Estimates, from a fitted model

Columns: ML-estimated hardness [gigapascals]; ML-estimated linear expansion coefficient [10⁻⁶/K]
LaOBr0.9Cl0.1 | 2.59 17
TlSb(PS3)2 | 1.19 18
Sb2Pd7 | 3.29 15
EuLaCu0.94Ag0.06S3 [Pnma] | 2.15 13
Eu3Rh5O12 | 10.2 7.1
Mn2PN2 | 10.1 12
Ti0.24Br0.0085V0.1615Zr0.17Mn0.17Co0.17Fe0.08 | 6.7 10
Zr0.93V0.07C | 27.1 7.4
Zr2Al0.11Pb0.89C | 4.00 9
MgRu2Ge2 | 6.5 11
Ge3W5 | 9.1 8
Pt5O4 | 7.5 5.3
SrMg(SiO3)2 | 7.6 10
ScIr3C | 7.8 7.3
CuGe4 | 4.23 15
TmMnSi [Pnma] | 6.5 12